Surrogate-model predictions

Compound, Symmetry, System, Functional, Migration barrier [eV]
GaAs, F-43m, "Cl migration by the vacancy mechanism, zinc-blende, on As's site, paired with a vacancy of As, charge -1", surrogate DFT (r2SCAN), 2.51